Surrogate-model predictions for real and hypothetical materials

With ML-r2SCAN+rVV10, we obtain for amorphous Hf74Si26 oxynitride with 9% N (remark: a learned potential made the glass) a formation energy of -3.31 eV/atom.
Calculations on melt-quenched amorphous Al₁₆.₆Hf₁₅.₅Bi₄.₈O₆₃.₁ with ML-r2SCAN+rVV10 (remark: a learned potential made the glass) yield a formation energy of -3.23 eV/atom.
Calculations on melt-quenched amorphous Si₃₁.₈Al₃.₄B₃.₁O₃₈.₂N₂₃.₄ with ML-r2SCAN+rVV10 (remark: a learned potential made the glass) yield a formation energy of -2.13 eV/atom.
With ML-r2SCAN+rVV10, we obtain for amorphous W72Hf28 oxide (remark: a learned potential made the glass) a formation energy of -2.58 eV/atom.
With ML-r2SCAN+rVV10, we obtain for amorphous Zr59Nb41 oxide (remark: a learned potential made the glass) a formation energy of -3.30 eV/atom.
Calculations on amorphous H34N25Zn41 at 1.849 g/cm³ with ML-r2SCAN+rVV10 (remark: a learned potential made the glass) yield a formation energy of -0.17 eV/atom.
Calculations on melt-quenched amorphous Si₃₀.₈K₅O₆₄.₂ with ML-r2SCAN+rVV10 (remark: a learned potential made the glass) yield a formation energy of -2.93 eV/atom.
Calculations on melt-quenched amorphous arsenic-antimony-tellurium-sulfur (10 at.% As, 45 at.% Sb, 10 at.% Te and 35 at.% S) with ML-r2SCAN+rVV10 (remark: a learned potential made the glass) yield a formation energy of -0.06 eV/atom.
With ML-r2SCAN+rVV10, we obtain for melt-quenched amorphous Al₃₂.₈Sc₇.₂O₆₀ (remark: a learned potential made the glass) a formation energy of -3.34 eV/atom.
With ML-r2SCAN+rVV10, we obtain for melt-quenched amorphous Zr₂₄.₇Al₇.₅Ta₂.₁O₆₅.₈ (remark: a learned potential made the glass) a formation energy of -3.53 eV/atom.
Calculations on melt-quenched amorphous Hf₂₃.₃Ta₇.₄Sr₃O₆₂.₃N₄ with ML-r2SCAN+rVV10 (remark: a learned potential made the glass) yield a formation energy of -3.43 eV/atom.
Calculations on amorphous Zr63Y37 oxide with ML-r2SCAN+rVV10 (remark: a learned potential made the glass) yield a formation energy of -3.75 eV/atom.
Calculations on melt-quenched amorphous Si₁₈.₂Ta₁₀.₅Y₆.₃O₅₀.₇N₁₄.₃ with ML-r2SCAN+rVV10 (remark: a learned potential made the glass) yield a formation energy of -2.70 eV/atom.
Calculations on amorphous Mg50Zr22S21La7 oxide with ML-r2SCAN+rVV10 (remark: a learned potential made the glass) yield a formation energy of -3.04 eV/atom.
Calculations on amorphous As82Al18 oxide with ML-r2SCAN+rVV10 (remark: a learned potential made the glass) yield a formation energy of -1.76 eV/atom.
With ML-r2SCAN+rVV10, we obtain for melt-quenched amorphous Zr₂₇.₃Mg₉.₁O₆₃.₆ (remark: a learned potential made the glass) a formation energy of -3.53 eV/atom.
With ML-r2SCAN+rVV10, we obtain for melt-quenched amorphous germanium-tellurium-sulfur (24 at.% Ge, 49 at.% Te and 27 at.% S) (remark: a learned potential made the glass) a formation energy of -0.07 eV/atom.
With ML-r2SCAN+rVV10, we obtain for melt-quenched amorphous Ca₂₁.₉Nb₂₀.₂O₂₉N₂₉ (remark: a learned potential made the glass) a formation energy of -2.18 eV/atom.
Calculations on melt-quenched amorphous magnesium-hydrogen (55 at.% Mg and 45 at.% H, 1.790 g/cm3) with ML-r2SCAN+rVV10 (remark: a learned potential made the glass) yield a formation energy of -0.23 eV/atom.
With ML-r2SCAN+rVV10, we obtain for melt-quenched amorphous Sb₇S₃ (remark: a learned potential made the glass) a formation energy of -0.02 eV/atom.
With ML-r2SCAN+rVV10, we obtain for amorphous Al30Ti28Hf21Zr21 oxide (remark: a learned potential made the glass) a formation energy of -3.45 eV/atom.
Calculations on amorphous Zn60Mg23Sn17 oxide with ML-r2SCAN+rVV10 (remark: a learned potential made the glass) yield a formation energy of -1.88 eV/atom.
Calculations on melt-quenched amorphous germanium-antimony-tellurium (38 at.% Ge, 34 at.% Sb and 28 at.% Te) with ML-r2SCAN+rVV10 (remark: a learned potential made the glass) yield a formation energy of 0.11 eV/atom.
With ML-DFT (r2SCAN), we obtain for amorphous iron-chromium-boron (48 at.% Fe, 19 at.% Cr and 33 at.% B) (remark: a learned potential made the glass) a formation energy of 0.03 eV/atom.